Surrogate-model predictions

Calculations on cubic MgAg(110) deposited on tetragonal Ni3P(101) with ML-estimated r2SCAN+rVV10 yield a work per unit area to separate the interface into two free surfaces of 2.44 J/m2.